Machine-learning estimates, not calculations

Formula, Theory, Remark, W_sep [J/m^2]
C2/m TiO(201) on Pm-3m SmRh(100), ML-estimated r2SCAN+rVV10, -, 3.49
TiW(100) [Fd-3m] [bcc (100)] deposited on CdTe(100) [F-43m], ML-estimated r2SCAN+rVV10, this method failed a lab check: work of separation, 2.15
Pm-3m LaCd(110) on Fm-3m RaF2(111), ML-estimated r2SCAN+rVV10, this method failed a lab check: work of separation, 0.78
CoSi2(111) [Fm-3m] deposited on ZrW2(111) [Fd-3m], ML-estimated r2SCAN+rVV10, -, 4.68
rhenium diboride-type ReB2(10−10)–Tl(0001) interface, ML-estimated r2SCAN+rVV10, "this method has passed no lab check, and failed one on pairs that react", 2.08
Ru(10-11) [P63/mmc] deposited on La2SiO5(100) [P21/c], ML-estimated r2SCAN+rVV10, this method failed a lab check: work of separation, 1.3
WN(0001) [P-6m2] deposited on MgTe2(100) [Pa-3], ML-estimated r2SCAN+rVV10, this method failed a lab check: work of separation, 2.11
orthorhombic perovskite-type LaInO3(001)–La(001) interface, ML-estimated r2SCAN+rVV10, this method failed a lab check: a work of adhesion's change between two substrates, 3.07
CoAl(111) [Pm-3m] deposited on Ta2Si(112) [I4/mcm], ML-estimated r2SCAN+rVV10, -, 5.04
Fm-3m LiH(100) on P-3m1 MgBe2N2(10-11), ML-estimated r2SCAN+rVV10, -, 1.08
Fm-3m TiN(100) on I-4m2 KGa3(112), ML-estimated r2SCAN+rVV10, this method failed a lab check: work of separation, 0.96
V5Si3(101) [I4/mcm] deposited on TaRu(110) [P4/mmm], ML-estimated r2SCAN+rVV10, -, 4.61
B-terminated CuAl2-type W2B(001)–Pd(001) interface, ML-estimated r2SCAN+rVV10, "this method has passed no lab check, and failed one on pairs that react", 4.44
Pm-3m BaSnO3(100) on I-42m Cu2CdGeSe4(001), ML-estimated r2SCAN+rVV10, -, 0.74
C(0001) [P63/mmc] deposited on LiGa(111) [Fd-3m], ML-estimated r2SCAN+rVV10, -, 0.51
Ti3SiC2(0001) [P63/mmc] deposited on PbTe(100) [Fm-3m], ML-estimated r2SCAN+rVV10, this method failed a lab check: work of separation, 2.56
YSi(001) [Cmcm] deposited on NdZn(110) [Pm-3m], ML-estimated r2SCAN+rVV10, -, 1.91
DyH2(111) [Fm-3m] deposited on AlPO4(0001) [P3121], ML-estimated r2SCAN+rVV10, this method failed a lab check: work of separation, 1.51
PtP2(110) [Pa-3] deposited on InGaP2(100) [P-4m2] [zincblende (110)], ML-estimated r2SCAN+rVV10, -, 1.95
P-6m2 WC(10-10) on P-4m2 HgCdTe2(001) [zincblende (100)], ML-estimated r2SCAN+rVV10, this method failed a lab check: work of separation, 0.53
NaBiO3(0001) [R-3] deposited on La2O2Se(0001) [P-3m1], ML-estimated r2SCAN+rVV10, -, 0.63
KDyS2(10-14) [R-3m] deposited on BaBiO3(10-1) [C2/m], ML-estimated r2SCAN+rVV10, -, 0.98
F-43m BN(110) on R-3m KHoS2(0001), ML-estimated r2SCAN+rVV10, -, 0.34
Ga2O3(010) (β-gallia type)–TiN(001) interface, ML-estimated r2SCAN+rVV10, this method failed a lab check: a work of adhesion's change between two substrates, 1.97
HoTl(100) [Pm-3m] deposited on HfGe2(001) [Cmcm], ML-estimated r2SCAN+rVV10, -, 2.66
Hf2Si(101) [I4/mcm] deposited on TiTc(100) [Pm-3m], ML-estimated r2SCAN+rVV10, -, 4.78
MgAu(110) [Pm-3m] deposited on Re(0001) [P63/mmc], ML-estimated r2SCAN+rVV10, -, 2.92
Fd-3m Ag2MoO4(110) on P21/m ZrS3(001), ML-estimated r2SCAN+rVV10, -, 0.49
Ag(111) [Fm-3m] deposited on Ru2B3(10-11) [P63/mmc], ML-estimated r2SCAN+rVV10, -, 2.73
Rh(110) [Fm-3m] deposited on ScRh3(100) [Pm-3m], ML-estimated r2SCAN+rVV10, -, 4.44
Cmcm ZrSi2(010) on Pm-3m YZn(100), ML-estimated r2SCAN+rVV10, -, 3.94
CoSn2(100) [I4/mcm] deposited on TbMg(100) [Pm-3m], ML-estimated r2SCAN+rVV10, -, 2.63